Surrogate-model predictions

ML-r2SCAN+rVV10 gives a LaSb(100)/TiO(20-1) junction a work of separation of 1.15 J m-2.
ML-r2SCAN+rVV10 gives a WC(10-10)/WB2(10-12) junction a work of separation of 4.19 J m-2.
ML-r2SCAN+rVV10 gives a Pt3Ge(112)/NbTe4(110) junction a work of separation of 1.5 J m-2.
ML-r2SCAN+rVV10 predicts that a Ni2Ge(100)/V2C(110) junction has a work of separation of 4.55 J m-2.
ML-r2SCAN+rVV10 predicts that a BaAgP(0001)/Ge(111) junction has a work of separation of 0.78 J m-2.
ML-r2SCAN+rVV10 predicts that Pnma IrGe(001) on Pm-3m YbIn(111) has a work of separation of 2.42 J m-2.
ML-r2SCAN+rVV10 gives Rh(111) in contact with W2C(101) (ζ-Fe2N type) (remark: this method has passed no lab check, and failed one on pairs that react) a work of separation of 4.86 J m-2.
ML-r2SCAN+rVV10 predicts that a Cu3Al(021)/Pa(110) junction has a work of separation of 3.32 J m-2.
ML-r2SCAN+rVV10 predicts that a Hf5Ge3(10-10)/ThNi2(10-11) junction has a work of separation of 3.5 J m-2.
ML-r2SCAN+rVV10 gives a TbZn(100)/CsAu(110) junction (remark: this method failed a lab check: work of separation) a work of separation of 1.3 J m-2.
ML-r2SCAN+rVV10 predicts that a Pa(101)/ZnTiO3(10-14) junction (remark: this method failed a lab check: work of separation) has a work of separation of 3.26 J m-2.
ML-r2SCAN+rVV10 predicts that a NbAu2(11-20)/rhombohedral LaAlO3(01-12) junction (remark: this method failed a lab check: work of separation) has a work of separation of 1.66 J m-2.